Machine-learning estimates, not calculations

formula & space group & system & functional & migration barrier [eV] \\
\hline
SnO2 & P42/mnm & N migration by the interstitial mechanism, rutile, charge +5 & ML-HSE06 & 0.99 \\